Surrogate-model predictions

With estimated HSE06, we obtain for a pair made of zirconium incorporated on the zinc sublattice and zirconium incorporated on the zinc sublattice in wurtzite ZnO (remark: shallow levels aren't counted) a (4+/3+) CTL above the VBM of 1.99 eV.
With ML-predicted HSE06, we obtain for a pair made of sodium incorporated on the indium sublattice and tin incorporated on the indium sublattice in cubic InP in F-43m (remark: shallow levels aren't counted) a (0/-) CTL above the VBM of 0.15 eV.
With ML-predicted HSE06, we obtain for a pair made of calcium incorporated on the boron sublattice and strontium incorporated on the boron sublattice in c-BN a complex binding energy ((Ca(B)–Sr(B))⁺ from Ca(B)⁰ + Sr(B)⁺, energy released on pairing) of 1.91 eV.
Calculations on a pair made of magnesium at a substitutional site and silicon at a substitutional site in diamond-cubic Ge with ML-estimated HSE06 yield a complex binding energy (Fermi level at the conduction band minimum, energy released on pairing) of -0.03 eV.
Calculations on a pair made of carbon incorporated on the hafnium sublattice and cadmium incorporated on the hafnium sublattice in ferroelectric orthorhombic HfO2 with ML-estimated HSE06 yield a complex binding energy (neutral pair from neutral constituents, energy released on pairing) of 1.31 eV.
With surrogate r²SCAN, we obtain for germanium diffusing interstitially in rock-salt MgO (+4 charge state) a migration barrier of 2.68 eV.
Calculations on a pair made of indium incorporated on the gallium sublattice and tungsten incorporated on the gallium sublattice in monoclinic Ga2O3 with ML-HSE06 yield a complex binding energy ((In(Ga)–W(Ga))²⁺ from In(Ga)⁰ + W(Ga)²⁺, energy released on pairing) of -0.03 eV.
With ML-predicted HSE06, we obtain for a pair made of gallium at a substitutional site and vanadium at an interstitial site in c-Si a complex binding energy ((Ga(Si)–vanadium(i))⁰ from Ga(Si)⁻ + vanadium(i)⁺, energy released on pairing) of 0.66 eV.
Calculations on a pair made of phosphorus incorporated on the silicon sublattice and sulfur incorporated on the silicon sublattice in 4H-SiC with ML-estimated HSE06 yield a complex binding energy ((P(Si)–S(Si))²⁺ from P(Si)⁺ + S(Si)⁺, energy released on pairing) of -0.28 eV.
Calculations on niobium diffusing interstitially in tetragonal ZrO2 (+1 charge state) with estimated HSE06 yield a migration barrier of 2 eV.
Calculations on gallium diffusing interstitially in zircon-type ZrSiO4 (+1 charge state) with ML-r²SCAN yield a migration barrier of 0.27 eV.
Calculations on a pair made of silver incorporated on the titanium sublattice and rhenium incorporated on the strontium sublattice in tetragonal SrTiO3 in I4/mcm with surrogate HSE06 (remark: shallow levels aren't counted) yield a (0/-) CTL above the VBM of 1.92 eV.